These calculated values have been blurred a little, so none is exact

wurtzite GaN (space group P63mc), C on Ga's site next to a vacancy of N
functional: approximate HSE06
remark: C_Ga–v_N can rearrange into a lower defect
binding energy (positive if they attract) (C_Ga(+1) + v_N(+3) → C_Ga–v_N(+4)): 0.98 eV